# Neural-network predictions for materials that may not exist (not calculations)

[ML-DFT (r2SCAN)] RbKPdTeO5 in Pmmn, no. 59: bandgap (r2SCAN, SOC not included) = 1.7 eV
[ML-DFT (r2SCAN)] Sr2HgO3 in Pmma, no. 51: bandgap (r2SCAN, SOC not included) = 2.0 eV
[ML-DFT (r2SCAN)] Cs3PaSn2Se11 in Fdd2, no. 43: bandgap (r2SCAN, SOC not included) = 1.5 eV
[ML-DFT (r2SCAN)] Cs2Ge(OH)6 in R-3, no. 148: bandgap (r2SCAN, SOC not included) = 5.0 eV
[ML-DFT (r2SCAN)] CaTiO3 in P63/mmc: bandgap (r2SCAN, SOC not included) = 2.1 eV
[ML-DFT (r2SCAN)] KNaLiInO3 in Cmme, no. 67: bandgap (r2SCAN, SOC not included) = 2.7 eV
[ML-DFT (r2SCAN)] NaSeH in P21/m, no. 11: bandgap (r2SCAN, SOC not included) = 3.0 eV
[ML-DFT (r2SCAN)] LiPdAlO4 in Imma, no. 74: bandgap (r2SCAN, SOC not included) = 1.7 eV
[ML-DFT (r2SCAN)] Y8Ge3Bi4O21 in R3m: bandgap (r2SCAN, SOC not included) = 1.5 eV
[ML-DFT (r2SCAN)] C17Rb18FeO in P1, no. 1: bandgap (r2SCAN, SOC not included) = 1.2 eV
[ML-DFT (r2SCAN)] ordered ThBr1.5Cl1.5 in P-62m, no. 189: bandgap (r2SCAN, SOC not included) = 0.4 eV
[ML-DFT (r2SCAN)] Y3Ag3TiS8 in R-3m, no. 166: bandgap (r2SCAN, SOC not included) = 1.1 eV
[ML-DFT (r2SCAN)] C6H24Br6N3Sb in P-1, no. 2: bandgap (r2SCAN, SOC not included) = 3.2 eV
[ML-DFT (r2SCAN)] RbNaMoS4 in P21/m, no. 11: bandgap (r2SCAN, SOC not included) = 1.6 eV
[ML-DFT (r2SCAN)] CuHSSe in P21, no. 4: bandgap (r2SCAN, SOC not included) = 0.8 eV
[ML-DFT (r2SCAN)] C11H12N2Se in P-1, no. 2: bandgap (r2SCAN, SOC not included) = 2.9 eV
[ML-DFT (r2SCAN)] C6H18SSi2 in C2/c, no. 15: bandgap (r2SCAN, SOC not included) = 5.1 eV
[ML-DFT (r2SCAN)] SnBiAs3Pb3O8F4 in P21, no. 4: bandgap (r2SCAN, SOC not included) = 3.1 eV
[ML-DFT (r2SCAN)] C3N5 in Imm2: bandgap (r2SCAN, SOC not included) = 1.7 eV
[ML-DFT (r2SCAN)] Si14H11N3O4 in P21, no. 4: bandgap (r2SCAN, SOC not included) = 2.7 eV
[ML-DFT (r2SCAN)] Rb2Al2TeO3 in C2, no. 5: bandgap (r2SCAN, SOC not included) = 3.4 eV
[ML-DFT (r2SCAN)] Rb2La3Ag3Te6Se8 in P-1, no. 2: bandgap (r2SCAN, SOC not included) = 0.6 eV
[ML-DFT (r2SCAN)] Cs2RbLuBr6 in Fm-3m, no. 225: bandgap (r2SCAN, SOC not included) = 5.0 eV
[ML-DFT (r2SCAN)] Sr7TbCrS2O16 in P-1, no. 2 (remark: 4f levels left out): bandgap (r2SCAN, SOC not included) = 2.3 eV